Rough figures, taken from calculations and perturbed at random

{"formula": "TiO2", "case": "+3 state of mobile interstitial N, anatase", "xc": "approximate r2SCAN", "rate-limiting migration barrier (in all three dimensions) [eV]": 1.71}